# Learned estimates of DFT results for possibly hypothetical materials (not calculations)

ML-r2SCAN with HSE06 band edges gives LaSe on a diamond(001) substrate (remark: this method failed a lab check) an electron injection barrier of 4.26 eV.

ML-r2SCAN with HSE06 band edges predicts that ReSi on an AlGaN<sub>2</sub>(000-1) substrate (remark: this method failed a lab check) has an electron injection barrier of 0.69 eV.

ML-r2SCAN with HSE06 band edges predicts that Mo<sub>2</sub>C on a GaSb(001) substrate (remark: this method failed a lab check) has an electron injection barrier of 0.34 eV.

ML-r2SCAN with HSE06 band edges gives Nb<sub>3</sub>Sn on a GaSb(001) substrate (remark: this method failed a lab check) an electron injection barrier of 0.45 eV.

ML-r2SCAN with HSE06 band edges gives LaSe on GaP(001) (remark: this method failed a lab check) an electron injection barrier of 1.21 eV.

ML-r2SCAN with HSE06 band edges predicts that W<sub>5</sub>Si<sub>3</sub> on a ZnO(0001) substrate (remark: this method failed a lab check) has an electron injection barrier of -0.46 eV.

ML-r2SCAN with HSE06 band edges gives IrSi on a Ge(110) substrate (remark: this method failed a lab check) an electron injection barrier of 0.62 eV.

ML-r2SCAN with HSE06 band edges gives MoNi<sub>4</sub> on a 4H-SiC(000-1) substrate (remark: this method failed a lab check) an electron injection barrier of 1.32 eV.

ML-r2SCAN with HSE06 band edges gives ZrBi on a Si(111) substrate (remark: this method failed a lab check) an electron injection barrier of 0.29 eV.

ML-r2SCAN with HSE06 band edges gives ScB<sub>12</sub> on an InAlAs<sub>2</sub>(110) substrate (remark: this method failed a lab check) an electron injection barrier of 0.31 eV.

ML-r2SCAN with HSE06 band edges predicts that ScCu on a Si(110) substrate (remark: this method failed a lab check) has an electron injection barrier of 0.27 eV.

ML-r2SCAN with HSE06 band edges gives Ni<sub>3</sub>B on a Ge(110) substrate (remark: this method failed a lab check) an electron injection barrier of 0.54 eV.

ML-r2SCAN with HSE06 band edges predicts that Nb<sub>3</sub>Ge on a ZnO(0001) substrate (remark: this method failed a lab check) has an electron injection barrier of -0.58 eV.

ML-r2SCAN with HSE06 band edges predicts that CrB2 on GaN(0001) (remark: this method failed a lab check) has an electron injection barrier of 1.26 eV.

ML-r2SCAN with HSE06 band edges gives VAu2 on GaN(000-1) (remark: this method failed a lab check) an electron injection barrier of 1.47 eV.

ML-r2SCAN with HSE06 band edges gives ZrZn2 on H-terminated diamond(110) (remark: this method failed a lab check) an electron injection barrier of 4.91 eV.